# Predictions of a model fitted to DFT for materials that may not exist (not calculations)

Crystal, Symmetry, Method, Remark, Result
amorphous Ca20Si38Sb10Te32 (at.%), -, ML-r2SCAN, a learned potential made the glass, static relative permittivity ε_r 17.5
K on diamond(001), -, ML-r2SCAN with HSE06 band edges, this method failed a lab check, barrier height Φ_Bn 3.95 eV
largely disordered W3Au on amorphous HfSiO4 with 7 O/nm² between them, -, ML-r2SCAN, a learned potential made the glass; this method failed a lab check, effective work function of the metal on the dielectric 5.19 eV
tetragonal Ag2GaAlSe4, I-4, ML-r2SCAN, -, shear modulus 16.5 GPa